Approximate values from a learned model for known or invented materials:

formula, symmetry, case, method, remark, result
Cmm2 V2MoO8(010) on F-43m BAs(110), -, -, ML-r²SCAN+rVV10, this method failed a lab check, work of separation 1.6 J/m2
KTeF5 (001) surface, P4/nmm, -, ML-r2SCAN, -, IP 7.5 eV
crystalline Mo3TaN4 gate electrode on a-HfSiO4, -, -, ML-r2SCAN, a learned potential made the glass, work of separation with slabs frozen at the interface geometry 1.3 J/m2
TiSnO3, P2_1/m, substitutional antimony impurity at the tin site (Sb_Sn), ML-HSE06, further charges may be stable, charge-state transition level (+1/0) referenced to the VBM 2.3 eV
Rb2Zr12Ag3B2Cl29 (01-12) surface, R-3, -, ML-r2SCAN, -, surface energy γ 0.2 J/m2
NiSi2(110)/1L α-In2Se3 (tetrahedral In down) contact, -, -, ML-r²SCAN+rVV10, -, unrelaxed interfacial cleavage energy 0.3 J/m2
Si3N4(10-10) [P31c]/AlInP2(100) [P-4m2] [zincblende (110)] heterointerface, -, -, ML-r²SCAN+rVV10 with HSE06 band edges, -, valence band offset Ev(Si3N4) − Ev(AlInP2) -1.2 eV
Sr3RuSb3, C2/m, -, ML-r2SCAN, -, unscreened plasma frequency 1.8 eV
"glassy Al–Ge–Sc–O–N (15.2 at.% Al, 14 at.% Ge, 11.9 at.% Sc, 38.8 at.% O and 20 at.% N)", -, -, ML-r2SCAN, a learned potential made the glass, energy of formation per atom -2.3 eV atom⁻¹
body-centered cubic Ti, -, dilute Pt dopant, ML-r2SCAN, -, ΔH_sol (elemental solute reference) -2.4 eV
Hf5Sn3 in contact with AlAs(001), -, -, ML-r2SCAN, -, interfacial energy σ 0.4 J/m2
In2SnTe, I-42d, substitutional magnesium impurity at the indium site (Mg_In), "an ML model of the study of a defect (r²SCAN+rVV10, against HSE06's band edges)", further charges may be stable, mid-gap defect formation energy in the most favourable chemical-potential limit 1.1 eV